Estimates, from a fitted model

compound | ML-estimated bandgap [eV]
CsTaSe1.88S0.12O7 is 4.4
CdInAgSe3 is 1.5
Cs8SiTe6 is 2.4
Ga3Ho3O12Yb2 is 4.1
NaCe0.2Nd0.8S3 is 2.1
Sr(ScSe2)2 is 1.8
Gd2CoGaO6 is 2.6
ZrClO is 1.4
Mg1.9In0.1Ge is 0.67
Rb0.95K0.05F is 10.0
Ba2La3RbTe7 is 1.8
Ba3Sb2GeSe8 is 1.1
YP66 is 0.8
Ge0.9Si0.1As2 is 1.1
RbHf2Se6 is 1.2
Eu2CaGe2Se6O is 1.9
AlSb0.3P0.7 is 1.9
BaCdSnSe4 is 2.2
La3AsO5Cl2 is 4.4
Ba2LaInS5 is 3.0
V4Ni7C6O20 is 1.8
TlYb(AsS3)2 is 1.6
KAlSe2 is 3.5
MgGa4NiO8 is 4.1
Na2CdBr4 is 4.3
Ba2As1.7Bi0.3Se5 is 1.3
Ba0.04Hg0.96Br2 is 3.3
BiSb2ClO4 is 2.7
Mg3Nb2SrO9 is 4.1
TmAl3C3 is 1.2
RbTb0.8Er0.2ZnTe3 is 1.7
Ca0.14Zn0.86O is 3.5